Surrogate-model predictions

zinc-blende InP, As_In-Mg_In complex / ML-predicted HSE06 / binding energy for E_F pinned at mid-gap: 0.55 eV
diamond-cubic Ge (Fd-3m), substitutional N on the Ge site in the first coordination shell of Zn on the Ge sublattice / ML-HSE06 / defect-pair binding energy for N_Ge(+1) + Zn_Ge(-2) → N_Ge–Zn_Ge(-1): 1.41 eV